Surrogate-model predictions

We ran ML-r2SCAN+rVV10 on C2/m Pt3Si(10-1) on Fm-3m Rh2P(110) and found that its work of separation is 3 J/m².
We ran ML-r2SCAN+rVV10 on YScO<sub>3</sub>(100) covered by Cu<sub>3</sub>VS<sub>4</sub>(110) and found that its work of separation is 1.11 J/m².
We ran ML-r2SCAN+rVV10 on P42/mnm RuO2(100) on Pnma Rb2ZnCl4(010) (remark: this method failed a lab check: work of separation) and found that its work of separation is 0.57 J/m².
We ran ML-r2SCAN+rVV10 on P63/mmc PtSb(10-11) on P6422 TaSi2(10-11) and found that its work of separation is 2.7 J/m².
When RbAu(110) covered by Li<sub>2</sub>Te(111) is calculated with ML-r2SCAN+rVV10, the work of separation is 0.44 J/m².
We ran ML-r2SCAN+rVV10 on I4/mcm Zr2Ni(211) on Pm-3m ZrIr3(100) and found that its work of separation is 5.78 J/m².
When P-43m Cu3NbS4(100) on I4/mmm K2HgO2(001) is calculated with ML-r2SCAN+rVV10, the work of separation is 0.79 J/m².
When I4/mmm In(110) on C2/m Ni3Sn4(001) is calculated with ML-r2SCAN+rVV10, the work of separation is 1.5 J/m².
When P3121 BaZnO2(01-12) on R-3m CuRhO2(01-12) is calculated with ML-r2SCAN+rVV10, the work of separation is 1.8 J/m².
We ran ML-r2SCAN+rVV10 on Ir(111) bonded to C-ended Ti<sub>3</sub>AlC(001) (remark: this method has passed no lab check, and failed one on pairs that react) and found that its work of separation is 4.6 J/m².
When Pm-3m SrMg(100) on Pm-3m PaIr3(100) is calculated with ML-r2SCAN+rVV10, the work of separation is 3.88 J/m².
We ran ML-r2SCAN+rVV10 on RbHoS<sub>2</sub>(10-14) covered by BiTaO<sub>4</sub>(010) and found that its work of separation is 0.48 J/m².
We ran ML-r2SCAN+rVV10 on ZrSiSe(001) covered by PdSi(011) and found that its work of separation is 0.66 J/m².
When KLaTe<sub>2</sub>(10-11) covered by Lu(10-11) is calculated with ML-r2SCAN+rVV10 (remark: this method failed a lab check: work of separation), the work of separation is 0.9 J/m².
When LiOH(001) covered by ScAuSn(110) is calculated with ML-r2SCAN+rVV10, the work of separation is 0.66 J/m².
We ran ML-r2SCAN+rVV10 on K<sub>2</sub>SnCl<sub>6</sub>(110) covered by TmOI(001) and found that its work of separation is 0.11 J/m².
We ran ML-r2SCAN+rVV10 on MnBi(10-10) covered by CuAl<sub>2</sub>(211) and found that its work of separation is 1.27 J/m².
When TaP(103) covered by ZrN(100) is calculated with ML-r2SCAN+rVV10, the work of separation is 2.03 J/m².
When TiAl(101) on YB6(111) (calcium hexaboride structure) is calculated with ML-r2SCAN+rVV10 (remark: this method has passed no lab check, and failed one on pairs that react), the work of separation is 3.08 J/m².
When Pm-3m LaPd3(111) on I4/mmm Ba4As2O(001) is calculated with ML-r2SCAN+rVV10 (remark: this method failed a lab check: work of separation), the work of separation is 1.31 J/m².
We ran ML-r2SCAN+rVV10 on Pm-3m SrTl(111) on Fm-3m K2SnCl6(100) (remark: this method failed a lab check: work of separation) and found that its work of separation is 1.34 J/m².
We ran ML-r2SCAN+rVV10 on P6222 NbSi2(0001) on F-43m GaAs(100) (remark: this method failed a lab check: work of separation) and found that its work of separation is 1.78 J/m².
When HoN(100) covered by Si(100) is calculated with ML-r2SCAN+rVV10, the work of separation is 1.69 J/m².
We ran ML-r2SCAN+rVV10 on OsAl<sub>2</sub>(001) covered by RbCaF<sub>3</sub>(100) and found that its work of separation is 1.17 J/m².
When Pnma Ni3B(001) on Pmn21 Cu3PSe4(110) is calculated with ML-r2SCAN+rVV10 (remark: this method failed a lab check: work of separation), the work of separation is 2.23 J/m².
We ran ML-r2SCAN+rVV10 on I-42d AgGaS2(101) on Cmc21 BaMgF4(010) and found that its work of separation is 0.32 J/m².
We ran ML-r2SCAN+rVV10 on F-43m GaN(110) on Pnma CaZrO3(100) and found that its work of separation is 1.81 J/m².
We ran ML-r2SCAN+rVV10 on ZnO(10-10) covered by BiGaO<sub>3</sub>(100) and found that its work of separation is 1.67 J/m².
When K(110) bonded to LaGaO<sub>3</sub>(100) is calculated with ML-r2SCAN+rVV10 (remark: this method failed a lab check: a work of adhesion's change between two substrates), the work of separation is 0.76 J/m².
When P63/mmc CaIn2P2(0001) on P63mc InN(0001)A is calculated with ML-r2SCAN+rVV10, the work of separation is 2.08 J/m².
We ran ML-r2SCAN+rVV10 on Ta<sub>2</sub>N(0001) covered by Os(0001) and found that its work of separation is 6.38 J/m².
When MnPt(001) covered by Mo<sub>3</sub>Te<sub>4</sub>(01-12) is calculated with ML-r2SCAN+rVV10, the work of separation is 1.74 J/m².